Surrogate-model predictions

According to ML-estimated HSE06, a C_Si substitution paired with selenium at a silicon site in 4H-SiC (remark: shallow levels aren't counted) has a transition level above valence band (+1/0) of 2.11 eV.
According to surrogate HSE06, the C_i defect adjacent to a single S atom replacing O in bixbyite In2O3 (remark: shallow levels aren't counted) has a (+4/+2) level measured from the valence band maximum of 1.75 eV.
According to estimated hybrid DFT (HSE06), interstitial K next to interstitial vanadium (V, which isn't a vacancy) in α-quartz SiO2 (P3221) (remark: shallow levels aren't counted) has a transition level above valence band (0/-1) of 7.38 eV.
According to ML-HSE06, Sr on Ga's site next to interstitial Ga in wurtzite GaN (remark: shallow levels aren't counted) has a +2/0 level relative to the VBM of 2.92 eV.
At the ML-estimated HSE06 level, interstitial N next to interstitial Si in diamond cubic Si (Fd-3m) (remark: shallow levels aren't counted) shows a thermodynamic +1/-1 level above the valence band of 1.09 eV.
At the ML-estimated HSE06 level, Be on Hf's site next to S on O's site in HfZrO4 (Pc) (an ordered alloy) (remark: shallow levels aren't counted) shows a thermodynamic charge transition level (+4/+2) from the valence band of 1.85 eV.
At the surrogate HSE06 level, F on O's site next to In on Si's site in zircon (ZrSiO4) (remark: shallow levels aren't counted) shows a position of the +1/0 level above the VBM of 0.36 eV.
At the surrogate HSE06 level, a Ga atom occupying a Si site paired with Y on the Si site in β-Si3N4 (P63/m) (remark: shallow levels aren't counted) shows a +1/0 level relative to the VBM of 0.15 eV.
At the ML-predicted HSE06 level, the nearest-neighbour pair of substitutional Li on the Al site and substitutional Sc on the Al site in alpha-Al2O3 (R-3c) (remark: shallow levels aren't counted) shows a position of the +1/0 level above the VBM of 0.73 eV.
At the ML-HSE06 level, the nearest-neighbour pair of an empty O lattice site and the K interstitial in β-Ga2O3 (remark: shallow levels aren't counted) shows a +3/+1 thermodynamic level (from VBM) of 2.4 eV.
According to ML-estimated HSE06, a nearest-neighbor pair of interstitial Cr and B replacing a Ge atom in diamond-cubic Ge (Fd-3m) (remark: shallow levels aren't counted) has a location of ε(+1/0) above the valence band edge of 0.31 eV.
According to ML-predicted HSE06, a nearest-neighbor pair of a Cl_i interstitial and C replacing a La atom in A-La2O3 (remark: shallow levels aren't counted) has a transition level above valence band (+5/+4) of 0.03 eV.
At the ML-estimated HSE06 level, a single F atom replacing O directly beside a single Cl interstitial in cuprite Cu2O (remark: shallow levels aren't counted) shows a ε(+1/0) referenced to the valence band edge of 0.02 eV.
According to surrogate HSE06, a complex of the B_Sn substitutional defect and Al on the Sn sublattice at nearest-neighbour separation in rutile SnO2 (remark: shallow levels aren't counted) has a thermodynamic charge transition level (+2/+1) from the valence band of 0.17 eV.
According to ML-estimated HSE06, H at an interstitial site adjacent to the Ag-on-Si substitution in SiGe, ordered as zinc blende (the real alloy is random) (remark: shallow levels aren't counted) has a +1/0 level, VBM-referenced of 0.01 eV.
At the ML-predicted HSE06 level, the nearest-neighbour configuration of substitutional S on the C site and the Na interstitial in diamond (C) (remark: shallow levels aren't counted) shows a thermodynamic charge transition level (0/-1) from the valence band of 4.83 eV.
At the ML-predicted HSE06 level, a nearest-neighbor pair of an extra, interstitial Cl atom and Sb in place of one B atom in cubic BAs (remark: shallow levels aren't counted) shows a transition level above valence band (0/-1) of 1.71 eV.
At the estimated HSE06 level, Ga on Mg's site next to Ge on Mg's site in periclase (MgO) (remark: shallow levels aren't counted) shows a transition level above valence band (-1/-2) of 6.23 eV.
At the ML-HSE06 level, barium at a zirconium site next to lanthanum in place of one zirconium atom in monoclinic ZrO2 (remark: shallow levels aren't counted) shows a thermodynamic -1/-3 level above the valence band of 1.87 eV.
According to ML-HSE06, a nearest-neighbor pair of a C interstitial and Ta in place of one Hf atom in m-HfO2 (remark: shallow levels aren't counted) has a ε(+3/+1) − E_V of 2.72 eV.
At the ML-estimated HSE06 level, La on B's site next to Sn on B's site in c-BN (remark: shallow levels aren't counted) shows a transition level above valence band (+1/-1) of 4.97 eV.
At the estimated HSE06 level, Br on P's site next to Ti on Ga's site in zinc-blende GaP (remark: shallow levels aren't counted) shows a (+2/+1) level measured from the valence band maximum of 0.89 eV.
At the estimated HSE06 level, silver substituting for zinc next to substitutional copper on the zinc sublattice in wurtzite ZnO (P63mc) (remark: shallow levels aren't counted) shows a transition level above valence band (+1/0) of 0.27 eV.
At the ML-HSE06 level, the first-neighbour pair formed by P at a site normally held by S and the Ni-on-Mo substitution in 2H-MoS2 (remark: shallow levels aren't counted) shows a transition level above valence band (0/-1) of 0.1 eV.